Surrogate-model predictions

## HfZrO4 [Pc], P on the O sublattice in the first coordination shell of the V_Zr defect, an ordered alloy
estimated HSE06 results
remark: shallow levels aren't counted
transition level above valence band (+3/+1): 2.6 eV

## beta-SiC, Al on Si's site next to interstitial O
estimated HSE06 results
remark: shallow levels aren't counted
0/-1 charge-state transition energy above the VBM: 1.29 eV

## bulk 2H-WS2, single Ga atom replacing W paired with Sr occupying one W site at nearest-neighbour distance
ML-estimated HSE06 results
remark: shallow levels aren't counted
0/-1 thermodynamic level (from VBM): 0.33 eV

## bixbyite In2O3, V_In vacancy beside substitutional Ca on the In sublattice
ML-estimated HSE06 results
remark: shallow levels aren't counted
location of ε(+2/+1) above the valence band edge: 0.38 eV

## monoclinic ZrO2 [P21/c], Zn on the Zr sublattice directly beside the Y_Zr substitutional defect
surrogate HSE06 results
remark: shallow levels aren't counted
0/-1 charge-state transition energy above the VBM: 0.83 eV

## beta-Ga2O3, nearest-neighbour configuration of Fe at an interstitial site and one Cl atom in place of a host O atom
surrogate HSE06 results
remark: shallow levels aren't counted
+2/+1 level, VBM-referenced: 3.25 eV

## monoclinic HfO2, Fe on Hf's site next to N on O's site
ML-estimated HSE06 results
remark: shallow levels aren't counted
+2/+1 ionization level above the VBM: 1.81 eV

## cubic GaP, complex of one Ti atom in place of a host Ga atom and substitutional Te on the P site at nearest-neighbour separation
ML-estimated HSE06 results
remark: shallow levels aren't counted
transition level above valence band (+1/0): 1.35 eV

## anatase TiO2 [I41/amd], Ni atom occupying a Ti site next to interstitial N
ML-predicted HSE06 results
remark: shallow levels aren't counted
-2/-3 level, VBM-referenced: 2.85 eV

## rhombohedral LaAlO3, Sn_Al substitutional defect immediately neighbouring a single Si atom replacing Al
surrogate HSE06 results
remark: shallow levels aren't counted
ε(+1/0) above the valence band maximum: 5.26 eV

## crystalline InGaZnO4, with Ga and Zn ordered in rows, Y on the Ga sublattice immediately neighbouring the Ba-on-In substitution
ML-predicted HSE06 results
remark: shallow levels aren't counted
ε(+1/0) above the valence band maximum: 0.53 eV

## diamond-cubic Ge, first-neighbour pair formed by the Mn_Ge substitutional defect and Li at an interstitial site
surrogate HSE06 results
remark: shallow levels aren't counted
thermodynamic charge transition level (+1/0) from the valence band: 0.24 eV

## sapphire (Al2O3), Fe atom occupying an Al site paired with an extra, interstitial Ni atom
ML-estimated HSE06 results
remark: shallow levels aren't counted
0/-1 charge-state transition energy above the VBM: 4.89 eV

## bulk 2H-WSe2, F on Se's site next to Zr on W's site
estimated HSE06 results
remark: shallow levels aren't counted
0/-1 charge-state transition energy above the VBM: 0.19 eV

## hexagonal GaN, Mn on Ga's site next to Zr on Ga's site
ML-estimated HSE06 results
remark: shallow levels aren't counted
thermodynamic +1/0 level above the valence band: 1.2 eV

## HfSiO4 [I41/amd], C on the Hf site paired with a N interstitial
ML-predicted HSE06 results
remark: shallow levels aren't counted
ε(+1/-1) above the valence band maximum: 3.06 eV